# Learned estimates of DFT results (not first-principles results)

[ML-DFT (r2SCAN)] cubic YRaSb in F-43m (remark: without LO-TO splitting): maximum zone-center phonon frequency (no LO-TO splitting) = 124 cm⁻¹
[ML-DFT (r2SCAN)] Ca3LaRhO6 in R-3c (remark: without LO-TO splitting): maximum zone-center phonon frequency (no LO-TO splitting) = 604 cm⁻¹
[ML-DFT (r2SCAN)] monoclinic Cu2C2Se3H2Br2 in C2/c (remark: without LO-TO splitting): maximum zone-center phonon frequency (no LO-TO splitting) = 2339 cm⁻¹
[ML-DFT (r2SCAN)] La2SiO5 in C2/c (remark: without LO-TO splitting): maximum zone-center phonon frequency (no LO-TO splitting) = 958 cm⁻¹
[ML-DFT (r2SCAN)] hexagonal Sr4Sn5 in P63/mmc (remark: without LO-TO splitting): maximum zone-center phonon frequency (no LO-TO splitting) = 163 cm⁻¹
[ML-r2SCAN+rVV10] trigonal TmAgP2Se6 in P-31c (remark: without LO-TO splitting): maximum zone-center phonon frequency (no LO-TO splitting) = 462 cm⁻¹
[ML-DFT (r2SCAN)] monoclinic CdH2Se2O8 in P21/c (remark: without LO-TO splitting): maximum zone-center phonon frequency (no LO-TO splitting) = 3238 cm⁻¹
[ML-DFT (r2SCAN)] orthorhombic MgTi2O4 in C2221 (remark: without LO-TO splitting): maximum zone-center phonon frequency (no LO-TO splitting) = 668 cm⁻¹